Predictions of a model fitted to DFT (not first-principles results)

According to ML-DFT-HSE06, the (01-12) surface of KAuF6 (R-3m) (from the bulk band edges) has an ionization energy of 10.7 eV. According to ML-DFT-HSE06, the (22-1) surface of Cs3VO4 (C2/c) (from the bulk band edges) has an ionization energy of 5.0 eV. At the ML-DFT-HSE06 level, the (11-22) surface of CaSiSeO6 (P312) (from the bulk band edges) shows an ionization energy of 8.8 eV. At the ML-r2SCAN+rVV10 level, the (001) surface of V2O5 (Pmmn) (from the bulk band edges) shows an ionization energy of 8.9 eV.